Estimates, from a fitted model

Columns: ML-estimated static relative permittivity; ML-estimated thermal conductivity [W/mK]; ML-estimated fusion temperature [K]; ML-estimated energy gap [eV]
EuSCl | 11 1.94 1362 2.05
SrTiSi3O9 [P-6c2] | 9 2.88 1731 4.36
BaZnHO4 | 11 1.41 978 3.82
Rb3Ce2Bi3Se9 | 23 0.56 1248 1.00
Li3.12As0.3P0.7O4 | 6.2 3.18 1357 6.71
Ca0.75Sr0.25MnO3 | 36 2.57 1896 1.46
Cd3B7ClO13 | 8 4.18 1447 5.30
Ca4ErIn3O10 | 16 2.18 1956 4.25
RbTaSe2O7 | 20 1.53 1145 4.50
SrCu3Si4O12 | 7.3 3.43 1540 2.94
SmGaO3 | 20 6.1 2025 4.94
InSb0.95As0.05 | 17 7.6 810 0.16
LuTiNbO6 | 24 2.26 1998 3.62
Cd0.95Zn0.05As2 | 17 1.87 896 1.00
Mn1.5Ga1.5O4 | 13 6.6 1878 3.03
ordered Cs0.8Li0.2Br | 7.1 0.50 812 6.75